Please note that all values here are machine-learned estimates of the indicated method's results, not actual calculations or measurements. Some random noise has been added.

For the complex formed when the Fe interstitial joins a cluster of three Zn substituted next to a vacancy in silicon, the interstitial binding energy (relative to the existing neutral cluster and a distant neutral interstitial, positive if bound) expected from ML-estimated HSE06 is 2.3 eV.
With exchange and correlation described by ML-estimated HSE06, the pairwise binding energy for the Cr_i defect paired with the Cu interstitial at nearest-neighbour distance in Ge (Fd-3m) (remark: all defects neutral) is 0.62 eV.
Going by ML-estimated HSE06, the interstitial trapping energy for a single SeV defect in germanium after capturing interstitial Ta (remark: all defects neutral) should be about 2.6 eV.
Modelling a single In atom replacing Ge placed at the Hf-on-Ge(001) interface (remark: an idealized interface) with ML-estimated r2SCAN, one finds that the segregation energy (dopant energy at the best interface site minus that inside the semiconductor) is -1.4 eV.
Here the relaxed film-substrate work of separation for a layer of Ta(110) on a substrate of spinel-type MgAl2O4(001) with N at a dose of 4.6e14 cm^-2 sandwiched between them (remark: this method failed a lab check: a work of adhesion's change between two substrates) is given by ML-estimated r2SCAN+rVV10 as about 0.7 J/m2.
If you need the relaxed separation work for the interface between RuAl(110) and WC-ended ζ-Fe2N-type W2C(110) containing Si at 7.5 atoms per nm² (remark: this method has passed no lab check, and failed one on pairs that react), ML-estimated r2SCAN+rVV10 gives 3.7 J/m².
